crystal  theory  remark  predicted Tauc gap [eV]
silicon zirconium oxynitride glass (Zr/(Si+Zr) = 0.31, N/(N+O) = 0.11)  ML-r2SCAN with HSE06's shift  a learned potential made the glass; this method failed a lab check  4.82
Zr$_{0.1}$Se$_{0.23}$S$_{0.67}$ glass  ML-r2SCAN with HSE06's shift  a learned potential made the glass; this method failed a lab check  1.84
Ti$_{0.64}$Ge$_{0.36}$ glass  ML-r2SCAN with HSE06's shift  a learned potential made the glass; this method failed a lab check  2.87
Sn$_{0.16}$Ge$_{0.42}$Se$_{0.3}$S$_{0.12}$ glass  ML-r2SCAN with HSE06's shift  a learned potential made the glass; this method failed a lab check  0.62
Ti$_{0.71}$Ta$_{0.2}$Zr$_{0.09}$O$_{2.1}$ glass  ML-r2SCAN with HSE06's shift  a learned potential made the glass; this method failed a lab check  4.11
amorphous Mg67Hf16Ta11Zn6 oxide  ML-r2SCAN with HSE06's shift  a learned potential made the glass; this method failed a lab check  5.01
Ti$_{0.75}$B$_{0.13}$Zn$_{0.12}$O$_{1.81}$ glass  ML-r2SCAN with HSE06's shift  a learned potential made the glass; this method failed a lab check  4.05
Ge$_{0.28}$Sb$_{0.04}$Se$_{0.68}$ glass  ML-r2SCAN with HSE06's shift  a learned potential made the glass; this method failed a lab check  1.64
amorphous Al83Hf17 oxynitride with 66% N  ML-r2SCAN with HSE06's shift  a learned potential made the glass; this method failed a lab check  3.89
amorphous B41Si33Pb20Al6 oxynitride with 13% N  ML-r2SCAN with HSE06's shift  a learned potential made the glass; this method failed a lab check  4.59
Zr$_{0.73}$Nb$_{0.17}$La$_{0.1}$O$_{2.04}$ glass  ML-r2SCAN with HSE06's shift  a learned potential made the glass; this method failed a lab check  4.56
Ta$_{0.45}$B$_{0.29}$La$_{0.22}$Hf$_{0.04}$O$_{1.97}$ glass  ML-r2SCAN with HSE06's shift  a learned potential made the glass; this method failed a lab check  4.99
amorphous Si97Zn3 oxide  ML-r2SCAN with HSE06's shift  a learned potential made the glass; this method failed a lab check  7.39
aluminum lanthanum tantalum oxynitride glass (La/(Al+La+Ta) = 0.13, Ta/(Al+La+Ta) = 0.03, N/(N+O) = 0.3)  ML-r2SCAN with HSE06's shift  a learned potential made the glass; this method failed a lab check  4.62
zirconium scandium hafnium oxynitride glass (Sc/(Zr+Sc+Hf) = 0.21, Hf/(Zr+Sc+Hf) = 0.12, N/(N+O) = 0.4)  ML-r2SCAN with HSE06's shift  a learned potential made the glass; this method failed a lab check  3.22
amorphous Si50N36P14 oxide  ML-r2SCAN with HSE06's shift  a learned potential made the glass; this method failed a lab check  4.93
Ti$_{0.58}$Nb$_{0.42}$O$_{2.21}$ glass  ML-r2SCAN with HSE06's shift  a learned potential made the glass; this method failed a lab check  4.06
Sr$_{0.44}$Al$_{0.32}$Si$_{0.24}$O$_{1.4}$ glass  ML-r2SCAN with HSE06's shift  a learned potential made the glass; this method failed a lab check  5.48
Ga$_{0.15}$Ge$_{0.07}$Te$_{0.78}$ glass  ML-r2SCAN with HSE06's shift  a learned potential made the glass; this method failed a lab check  0.64
Si$_{0.76}$B$_{0.14}$La$_{0.1}$O$_{1.88}$ glass  ML-r2SCAN with HSE06's shift  a learned potential made the glass; this method failed a lab check  6.74
amorphous Mg48Co35Si9Hf8 oxide  ML-r2SCAN with HSE06's shift  a learned potential made the glass; this method failed a lab check  4.20
Ti$_{0.09}$C$_{0.27}$Se$_{0.16}$S$_{0.48}$ glass  ML-r2SCAN with HSE06's shift  a learned potential made the glass; this method failed a lab check  1.91
In$_{0.05}$Ge$_{0.08}$Te$_{0.8}$S$_{0.07}$ glass  ML-r2SCAN with HSE06's shift  a learned potential made the glass; this method failed a lab check  0.59
La$_{0.95}$Al$_{0.05}$O$_{1.5}$ glass  ML-r2SCAN with HSE06's shift  a learned potential made the glass; this method failed a lab check  4.91